ML-r2SCAN+U predicts that NiSe2O5 (Pbam) has an estimated least direct gap of 3.4 eV.

ML-r2SCAN meta-GGA predicts that Sr2Li2CuAuO4 (Amm2) has an estimated least direct gap of 2.0 eV.

ML-r2SCAN meta-GGA predicts that monoclinic Cs<sub>2</sub>KAcC<sub>6</sub>O<sub>6</sub> (P2<sub>1</sub>/c, monoclinic) has an estimated least direct gap of 4.2 eV.

ML-GW (G0W0 from r2SCAN) gives tetragonal MnCa<sub>4</sub>F<sub>10</sub> (I4/m, tetragonal) an estimated least direct gap of 8.7 eV.

ML-HSE06 hybrid DFT predicts that monoclinic Sc<sub>3</sub>Li<sub>2</sub>TlS<sub>6</sub> (C2/m, monoclinic) has an estimated least direct gap of 2.5 eV.

ML-r2SCAN meta-GGA predicts that orthorhombic Ag<sub>2</sub>CaF<sub>4</sub> (Pnma, orthorhombic) has an estimated least direct gap of 1.8 eV.

ML-HSE06 hybrid DFT gives trigonal Y<sub>2</sub>CIF (P3m1, trigonal) an estimated least direct gap of 1.9 eV.

ML-HSE06 hybrid DFT predicts that monoclinic Be<sub>5</sub>HgI<sub>12</sub> (C2, monoclinic) has an estimated least direct gap of 3.5 eV.

ML-HSE06 hybrid DFT gives Mg2TeSe (P-6m2) an estimated least direct gap of 2.2 eV.

ML-r2SCAN+rVV10 gives Fr10K2PoTeO4 (P1) an estimated least direct gap of 0.9 eV.

ML-HSE06 hybrid DFT predicts that orthorhombic Tl<sub>20</sub>Gd<sub>11</sub>SbO<sub>48</sub> (F222, orthorhombic) has an estimated least direct gap of 1.4 eV.

ML-HSE06 hybrid DFT predicts that monoclinic AlKC<sub>2</sub>F<sub>8</sub> (P2<sub>1</sub>/m, monoclinic) has an estimated least direct gap of 8.3 eV.

ML-HSE06 hybrid DFT predicts that TlYSe2 (R-3m) has an estimated least direct gap of 2.6 eV.

ML-r2SCAN meta-GGA gives Na2BaPa2O7 (I4/mmm) an estimated least direct gap of 3.6 eV.

ML-GW (G0W0 from HSE06) predicts that monoclinic SnBeSbP (Cc, monoclinic) has an estimated least direct gap of 1.3 eV.

ML-HSE06 hybrid DFT gives tetragonal Mg<sub>4</sub>SbSe<sub>2</sub>Br (I-42m, tetragonal) an estimated least direct gap of 2.4 eV.

ML-HSE06 hybrid DFT gives hexagonal TbK<sub>3</sub>Ge<sub>2</sub>O<sub>7</sub> (P6<sub>3</sub>/mcm, hexagonal) (remark: 4f levels left out) an estimated least direct gap of 5.0 eV.

ML-r2SCAN+U gives triclinic MoAg<sub>2</sub>O<sub>3</sub> (P-1, triclinic) an estimated least direct gap of 1.0 eV.

ML-r2SCAN+rVV10 gives hexagonal MgCs<sub>6</sub>S<sub>4</sub> (P6<sub>3</sub>mc, hexagonal) an estimated least direct gap of 2.3 eV.

ML-HSE06 hybrid DFT gives monoclinic LiEuP<sub>4</sub>O<sub>12</sub> (lithium europium tetraphosphate) (C2/c, monoclinic) an estimated least direct gap of 3.7 eV.

ML-HSE06 hybrid DFT gives tetragonal SnCdCuLiSe<sub>4</sub> (I-4, tetragonal) an estimated least direct gap of 1.3 eV.

ML-HSE06 hybrid DFT gives orthorhombic ZrK<sub>2</sub>H<sub>8</sub>F<sub>12</sub> (Ibca, orthorhombic) an estimated least direct gap of 9.0 eV.

ML-HSE06 hybrid DFT predicts that orthorhombic SnRb<sub>2</sub>K<sub>3</sub>As<sub>3</sub> (Cmce, orthorhombic) has an estimated least direct gap of 1.2 eV.

ML-HSE06 hybrid DFT predicts that rhombohedral Mo<sub>3</sub>AlCd<sub>2</sub>S<sub>8</sub> (R-3m, rhombohedral) has an estimated least direct gap of 2.2 eV.

ML-r2SCAN+rVV10 gives trigonal Mo<sub>4</sub>Mg<sub>3</sub>Se<sub>4</sub>S<sub>4</sub>F<sub>6</sub> (P3, trigonal) an estimated least direct gap of 1.4 eV.

ML-r2SCAN+U gives triclinic Rb<sub>2</sub>Cr<sub>3</sub>O<sub>10</sub> (P-1, triclinic) an estimated least direct gap of 2.7 eV.

ML-r2SCAN meta-GGA predicts that trigonal Ni<sub>3</sub>HgO<sub>4</sub> (P-3m1, trigonal) has an estimated least direct gap of 0.7 eV.

ML-r2SCAN meta-GGA predicts that orthorhombic Nb<sub>2</sub>MgO<sub>4</sub> (Pnnm, orthorhombic) has an estimated least direct gap of 1.7 eV.

ML-r2SCAN+U predicts that triclinic NbCrZn<sub>2</sub>O<sub>6</sub> (P1, triclinic) has an estimated least direct gap of 2.5 eV.

ML-HSE06 hybrid DFT predicts that tetragonal AuNaFr<sub>2</sub>Cl<sub>6</sub> (I4/mmm, tetragonal) has an estimated least direct gap of 2.4 eV.

ML-r2SCAN meta-GGA predicts that trigonal PdNaClO<sub>6</sub> (P312, trigonal) has an estimated least direct gap of 2.0 eV.

ML-HSE06 hybrid DFT gives monoclinic CrCuP<sub>2</sub>O<sub>7</sub> (P2<sub>1</sub>/c, monoclinic) an estimated least direct gap of 3.7 eV.